Surrogate-model predictions

Calculations on Al on Si's site next to interstitial Mn in diamond cubic Si [Fd-3m] with estimated HSE06 yield a binding energy of the complex for Al_Si[1−] + Mn_i[2+] ⇌ (Al_Si–Mn_i)[1+] (positive = bound) of 1.2 eV.

With surrogate HSE06, we obtain for the oxygen–selenium complex (O_i–Se_Ge) in diamond-cubic Ge a binding energy of the complex for Se_Ge[2+] + O_i[0] ⇌ (Se_Ge–O_i)[2+] (positive = bound) of 0.25 eV.

Calculations on Ca on Mo's site next to N on S's site in 2H-MoS2 [P63/mmc] with surrogate HSE06 yield a binding energy of the complex for Ca_Mo[1−] + N_S[0] ⇌ (Ca_Mo–N_S)[1−] (positive = bound) of 0.86 eV.

With ML-estimated HSE06, we obtain for the sulfur–lithium complex (S_O–Li_In) in c-In2O3 a binding energy of the complex for Li_In[1+] + S_O[4+] ⇌ (Li_In–S_O)[5+] (positive = bound) of 5.58 eV.

Calculations on the oxygen–copper complex (O_i–Cu_Ga) in zinc-blende GaAs with ML-HSE06 yield a binding energy of the complex for Cu_Ga[0] + O_i[0] ⇌ (Cu_Ga–O_i)[0] (positive = bound) of 0.25 eV.

With estimated HSE06, we obtain for C on O's site next to interstitial Cl in MgO [Fm-3m] a binding energy of the complex for C_O[0] + Cl_i[1+] ⇌ (C_O–Cl_i)[1+] (positive = bound) of 2.19 eV.

With ML-predicted HSE06, we obtain for the iron–vacancy complex (Fe_i–V_O) in cubic Sc2O3 a binding energy of the complex for V_O[1+] + Fe_i[0] ⇌ (V_O–Fe_i)[1+] (positive = bound) of 1 eV.

With ML-predicted HSE06, we obtain for the tin–molybdenum complex (Sn_C–Mo_Si) in 3C-SiC a binding energy of the complex for Fermi energy at mid-gap (positive = bound) of 0.59 eV.

Calculations on the molybdenum–beryllium complex (Mo_Hf–Be_Hf) in m-HfO2 with surrogate HSE06 yield a binding energy of the complex for Be_Hf[2−] + Mo_Hf[2+] ⇌ (Be_Hf–Mo_Hf)[0] (positive = bound) of 1.41 eV.

With ML-predicted HSE06, we obtain for interstitial vanadium paired with interstitial copper in ceria (CeO2) a binding energy of the complex for Cu_i[1+] + vanadium_i[0] ⇌ (Cu_i–vanadium_i)[1+] (positive = bound) of 0.63 eV.

Calculations on the potassium–manganese complex (K_i–Mn_Si) in β-Si3N4 with ML-estimated HSE06 yield a binding energy of the complex for Mn_Si[2−] + K_i[1−] ⇌ (Mn_Si–K_i)[3−] (positive = bound) of 0.06 eV.

Calculations on the copper–tungsten complex (Cu_i–W_Si) in zircon-type ZrSiO4 with ML-predicted HSE06 yield a binding energy of the complex for Fermi energy at the valence band edge (positive = bound) of -1.53 eV.

Calculations on As on O's site next to W on Hf's site in HfZrO4 [Pc] (an ordered alloy) with surrogate HSE06 yield a binding energy of the complex for As_O[1−] + W_Hf[0] ⇌ (As_O–W_Hf)[1−] (positive = bound) of 0.76 eV.

Calculations on the manganese–carbon complex (Mn_i–C_Si) in zinc-blende SiGe [F-43m, No. 216] (ordered alloy) with ML-predicted HSE06 yield a binding energy of the complex for C_Si[0] + Mn_i[0] ⇌ (C_Si–Mn_i)[0] (positive = bound) of 0.37 eV.

With ML-predicted HSE06, we obtain for the rhenium–sodium complex (Re_Ga–Na_Ga) in wurtzite GaN a binding energy of the complex for Na_Ga[2−] + Re_Ga[2+] ⇌ (Na_Ga–Re_Ga)[0] (positive = bound) of 2.11 eV.

With ML-estimated HSE06, we obtain for the oxygen–cadmium complex (O_i–Cd_Ga) in monoclinic Ga2O3 a binding energy of the complex for Fermi energy at mid-gap (positive = bound) of 0.12 eV.